monoclinic Lu6YIn5O18 in Cm
functional: ML-r²SCANh
formation energy: -3.00 eV per atom

HfTaCoSi in Cmcm
functional: ML-r2SCAN
formation energy: -0.59 eV per atom